Estimates for ideal, clean interfaces

{"formula": "Cu2SnTe3(010) (Imm2)/aluminum antimonide (110) (F-43m)", "xc": "estimated r2SCAN+rVV10", "remark": "this method failed a lab check: work of separation", "separation work [J/m²]": 1.11}
{"formula": "gallium nitride (10−10)–nickel monoaluminide (110) interface", "xc": "estimated r2SCAN+rVV10", "remark": "this method failed its lab check", "ideal work of separation (W_sep) [J/m²]": 1.88}
{"formula": "chromium monoboride (111) (Cmcm)/lanthanum monoselenide (100) (Fm-3m)", "xc": "estimated r2SCAN+rVV10", "separation work [J/m²]": 1.99}
{"formula": "TmNiSb(110) (F-43m)/gallium antimonide (110) (F-43m)", "xc": "estimated r2SCAN+rVV10", "separation work [J/m²]": 1.94}
{"formula": "P63/mmc Zr(10-10) on Pnma Ca2Sn(100)", "xc": "estimated r2SCAN+rVV10", "remark": "this method failed a lab check: work of separation", "separation work [J/m²]": 1.92}
{"formula": "barium tungstate (101)–tin(100) interface", "xc": "estimated r2SCAN+rVV10", "remark": "this method failed a lab check: a work of adhesion's change between two substrates", "ideal work of separation (W_sep) [J/m²]": 0.44}
{"formula": "Pd3Sn(110) (Pm-3m)/PrCd(100) (Pm-3m)", "xc": "estimated r2SCAN+rVV10", "separation work [J/m²]": 3.71}
{"formula": "lead iodide (0001) (P6_3mc)/Sr3Ti2O7(001) (I4/mmm)", "xc": "estimated r2SCAN+rVV10", "separation work [J/m²]": 0.25}
{"formula": "CoPt(001) (P4/mmm)/Ag2BaS2(0001) (P-3m1)", "xc": "estimated r2SCAN+rVV10", "remark": "this method failed a lab check: work of separation", "separation work [J/m²]": 1.61}
{"formula": "LaCd(111) (Pm-3m)/Hf2N2S(0001) (P-3m1)", "xc": "estimated r2SCAN+rVV10", "remark": "this method failed a lab check: work of separation", "separation work [J/m²]": 1.63}
{"formula": "Pt(001) on V-ended V3Si(001) (A15 structure)", "xc": "estimated r2SCAN+rVV10", "remark": "this method has passed no lab check, and failed one on pairs that react", "ideal work of separation (W_sep) [J/m²]": 5.93}
{"formula": "palladium diantimonide (111) (Pa-3)/tungsten disilicide (110) (I4/mmm)", "xc": "estimated r2SCAN+rVV10", "separation work [J/m²]": 2.94}
{"formula": "molybdenum dioxide (001) (P4_2/mnm)/hafnium oxide (001) (Pbca)", "xc": "estimated r2SCAN+rVV10", "remark": "this method failed a lab check: work of separation", "separation work [J/m²]": 2.23}
{"formula": "magnesium selenide (100) (Fm-3m)/rubidium selenide (110) (Fm-3m)", "xc": "estimated r2SCAN+rVV10", "separation work [J/m²]": 0.47}
{"formula": "rubidium auride (110) (Pm-3m)/tin telluride (110) (Fm-3m)", "xc": "estimated r2SCAN+rVV10", "separation work [J/m²]": 0.61}
{"formula": "R32 Ni3S2(10-11) on Fm-3m Th(100)", "xc": "estimated r2SCAN+rVV10", "separation work [J/m²]": 3.01}
{"formula": "MgAu(100) (Pm-3m)/ThRh3(100) (Pm-3m)", "xc": "estimated r2SCAN+rVV10", "separation work [J/m²]": 3.63}
{"formula": "Fm-3m K2Te(110) on Fm-3m CsF(110)", "xc": "estimated r2SCAN+rVV10", "separation work [J/m²]": 0.53}
{"formula": "tungsten ditelluride (001) (Pmn2_1)/platinum(110) (Fm-3m)", "xc": "estimated r2SCAN+rVV10", "separation work [J/m²]": 1.7}
{"formula": "Nb3Au(110) (Pm-3n)/sodium hydride (100) (Fm-3m)", "xc": "estimated r2SCAN+rVV10", "remark": "this method failed a lab check: work of separation", "separation work [J/m²]": 1.32}
{"formula": "NbIr(100) (P4/mmm)/magnesium orthosilicate (101) (Pnma)", "xc": "estimated r2SCAN+rVV10", "remark": "this method failed a lab check: work of separation", "separation work [J/m²]": 2.17}
{"formula": "B-terminated ditungsten boride (001)–copper(111) interface", "xc": "estimated r2SCAN+rVV10", "remark": "this method has passed no lab check, and failed one on pairs that react", "ideal work of separation (W_sep) [J/m²]": 3.47}
{"formula": "Ti-terminated Ti2AlN(0001)–cerium(001) interface", "xc": "estimated r2SCAN+rVV10", "remark": "this method has passed no lab check, and failed one on pairs that react", "ideal work of separation (W_sep) [J/m²]": 2.9}
{"formula": "Cmcm YSi(010) on Pnma FeB(110)", "xc": "estimated r2SCAN+rVV10", "separation work [J/m²]": 2.51}
{"formula": "beryllium sulfide (111)A (F-43m)/CaZn2As2(0001) (P-3m1)", "xc": "estimated r2SCAN+rVV10", "separation work [J/m²]": 0.6}
{"formula": "titanium silicon carbide (0001) (P6_3/mmc)/neodymium aluminate (10-11) (R-3c)", "xc": "estimated r2SCAN+rVV10", "remark": "this method failed a lab check: work of separation", "separation work [J/m²]": 2.16}
{"formula": "chromium aluminum carbide (0001) (P6_3/mmc)/calcium stannate (100) (Pnma)", "xc": "estimated r2SCAN+rVV10", "remark": "this method failed a lab check: work of separation", "separation work [J/m²]": 3.15}
{"formula": "aluminum(100) (Fm-3m)/TaVO5(101) (Pnma)", "xc": "estimated r2SCAN+rVV10", "remark": "this method failed a lab check: work of separation", "separation work [J/m²]": 1.09}
{"formula": "R-3c Fe2O3(0001) on Pnma Ca2Si(100)", "xc": "estimated r2SCAN+rVV10", "separation work [J/m²]": 3.21}
{"formula": "calcium stannate (10-14) (R-3)/strontium molybdate (001) (I4_1/a)", "xc": "estimated r2SCAN+rVV10", "separation work [J/m²]": 1.1}
{"formula": "Nb5Se4(100) (I4/m)/PtAl(100) (P2_13)", "xc": "estimated r2SCAN+rVV10", "separation work [J/m²]": 0.86}
{"formula": "I4/mcm TiSb2(101) on I-42m V3S(110)", "xc": "estimated r2SCAN+rVV10", "separation work [J/m²]": 2.3}